Neural-network predictions for known or invented materials.

Hf$_{0.55}$Ta$_{0.16}$P$_{0.29}$ glass was studied in ML-DFT (r2SCAN) (remark: a learned potential made the glass), where its volumetric mass density equals 12.48 g/cm3.

Within ML-hybrid DFT (HSE06), a zinc-for-indium substitution (ZnIn) in ordered In$_{0.75}$Ga$_{0.25}$As in P$\bar{4}$3m (remark: further charges may be stable) is found to have a (0/−) defect level above the top of the valence band of 0.02 eV.

Within ML-DFT (r2SCAN), the (11-20) surface of Li8SiSe6 in P63cm (from the bulk band edges) is found to have an E$_{vac}$ − E$_{VBM}$ of 5.13 eV.

the AlGaSb (31.25% Al)–InAsSb (6.25% Sb) heterointerface, strained to InAs (001) was studied in ML-HSE06 + SOC (remark: this method failed a lab check), where its valence-band offset (Al$_{0.3125}$Ga$_{0.6875}$Sb minus InAs$_{0.9375}$Sb$_{0.0625}$) equals 0.40 eV.

Within ML-r2SCAN+rVV10, I4/mmm Ba$_2$HfS$_4$(110) deposited on I$\bar{4}$2m V$_3$S(110) (remark: this method failed a lab check) is found to have a work of separation W$_{sep}$ of 1.35 J m-2.

Within ML-DFT (r2SCAN), the CaAlBi$_2$Pd$_7$(11$\bar{2}$0) surface in R3m is found to have a surface formation energy of 0.98 J m-2.

amorphous germanium strontium oxynitride (Sr/(Ge+Sr) = 0.05, N/(N+O) = 0.17) was studied in an ML model of a learned potential, where its volumetric mass density equals 3.66 g/cm3.

Within ML-DFT (r2SCAN), Y$_2$GaPtSc$_4$ in P$\bar{1}$ is found to have a compression modulus of 65 GPa.

K$_{12}$SrMgCl$_{16}$ in C2 was studied in ML-TASK, where its estimated band gap E$_g$ equals 7.36 eV.

Within an ML model of a dielectric-dependent hybrid + SOC, the Sr$_{0.5}$Ca$_{0.5}$SnO$_3$–La$_{0.5}$Y$_{0.5}$Al$_{0.75}$Sc$_{0.25}$O$_3$ heterointerface, strained to KNbO$_3$ (001) (remark: this method failed a lab check) is found to have a conduction-band offset (La$_{0.5}$Y$_{0.5}$Al$_{0.75}$Sc$_{0.25}$O$_3$ minus Sr$_{0.5}$Ca$_{0.5}$SnO$_3$) of 2.65 eV.

Within ML-hybrid DFT (HSE06), Rb3GdAs2S8 in C2/c is found to have an estimated band gap E$_g$ of 2.82 eV.

Fddd TiGe$_2$(001) deposited on Pm$\bar{3}$m BaSnO$_3$(110), lattice match 3 was studied in ML-r2SCAN+rVV10 (remark: this method failed a lab check), where its work of separation W$_{sep}$ equals 1.93 J m-2.

Within ML-r2SCAN and r2SCAN+rVV10, MgIn$_2$Si$_3$PdSe$_{11}$ in C2/c is found to have an optical dielectric constant of 7.23.

Within ML-r2SCAN+rVV10, amorphous Si43N57 at 2.725 g/cm³ (remark: a learned potential made the glass) is found to have an E$_{form}$ of -1.00 eV/atom.

ScNi$_5$P in P4/mmm was studied in ML-DFT (r2SCAN), where its room-temperature resistivity equals 17.2 μΩ·cm.

the ZrIr$_3$/BAs(001) metal-semiconductor junction was studied in ML-DFT (r2SCAN), where its energy per unit interface area equals 0.99 J m-2.

Within ML-DFT (r2SCAN), LiInTa$_3$F$_9$ in P$\bar{1}$ is found to have a m$_e$* of 8.8 mₑ.

Within ML-r2SCAN+rVV10, amorphous Zr$_{0.76}$As$_{0.16}$S$_{0.08}$ (remark: a learned potential made the glass) is found to have a Young's modulus E of 100 GPa.

Hg in Ag at 600 K was studied in ML-DFT (r2SCAN), where its GB segregation free energy equals -0.13 eV.

Within ML-DFT (r2SCAN), BaNa$_3$Ge$_2$Pt$_{12}$C$_4$ in Amm2 is found to have a compression modulus of 145 GPa.

Within ML-hybrid DFT (HSE06), MnGeBi$_4$Pt$_2$O$_{12}$ in C2/m is found to have an optical dielectric constant of 6.72.

Within ML-r2SCAN+rVV10, the CdInAsTe(0 1 0) surface in Pmn2$_1$ is found to have an E$_{vac}$ − E$_{VBM}$ of 5.18 eV.

Rb$_4$AuC$_2$S in P$\bar{6}$m2 was studied in ML-DFT (r2SCAN), where its G equals 8.3 GPa.

Within ML-r2SCAN+rVV10 with HSE06 band edges, P6$_3$/mmc Ho(10$\bar{1}$0) on a P$\bar{4}$m2 HgCdTe$_2$(100) [zincblende (110)] substrate (remark: this method failed a lab check; 4f levels left out) is found to have an n-type barrier height of -0.44 eV.